# Machine-learning estimates for possibly hypothetical materials (not calculations)

[ML-r2SCAN+rVV10] PdSnS4 [C2/m]: predicted fundamental gap including spin–orbit effects = 0.7 eV
[ML-DFT-r2SCAN] orthorhombic Y5Ir3 [Pmm2, no. 25]: predicted fundamental gap including spin–orbit effects = 0.0 eV
[ML-DFT-r2SCAN] tetragonal Zr4TiCo [P4/mcc, no. 124]: predicted fundamental gap including spin–orbit effects = 0.0 eV
[ML-r2SCAN+rVV10] monoclinic InGaBi [P2_1/c, no. 14]: predicted fundamental gap including spin–orbit effects = 0.0 eV
[ML-DFT-HSE06] monoclinic InP4 [P2_1/c, no. 14]: predicted fundamental gap including spin–orbit effects = 0.5 eV
[ML-r2SCAN+rVV10] Ba2NiGe [I-42d]: predicted fundamental gap including spin–orbit effects = 0.0 eV
[ML-DFT-HSE06] GaFS [Cm]: predicted fundamental gap including spin–orbit effects = 4.0 eV
[ML-DFT-HSE06] triclinic Rb5Na5Sb2S8Br2F2 [P-1, no. 2]: predicted fundamental gap including spin–orbit effects = 3.2 eV
[ML-DFT-r2SCAN] tetragonal BiKOSe [P4/nmm, no. 129]: predicted fundamental gap including spin–orbit effects = 1.0 eV
[ML-DFT-HSE06] triclinic C7H12ClFO6 [P-1, no. 2]: predicted fundamental gap including spin–orbit effects = 6.1 eV
[ML-DFT-HSE06] rhombohedral Y4Ti3O12 [R-3, no. 148]: predicted fundamental gap including spin–orbit effects = 4.6 eV
[ML-DFT-HSE06] LuCoSb2S6 [P21/m]: predicted fundamental gap including spin–orbit effects = 1.4 eV
[ML-DFT-r2SCAN] Y2Ge5Sn [Pbam]: predicted fundamental gap including spin–orbit effects = 0.0 eV
[ML-DFT-r2SCAN] rhombohedral Sr4CeIr3O12 [R-3m, no. 166]: predicted fundamental gap including spin–orbit effects = 0.0 eV
[ML-DFT-r2SCAN] Ca2CoPdSn4 [Amm2]: predicted fundamental gap including spin–orbit effects = 0.0 eV
[ML-DFT-r2SCAN] orthorhombic MgZr3AlCr3Si7 [Immm, no. 71]: predicted fundamental gap including spin–orbit effects = 0.0 eV